ML-r²SCAN+rVV10 predicts that the (121) surface of LaSc2GeO6 [Pnma] has an ionization potential of 5.22 eV.

ML-r²SCAN+rVV10 gives Pbcn W2C(010) on P21/m HfTe3(001) (remark: this method failed a lab check) a work of separation of 1.81 J/m².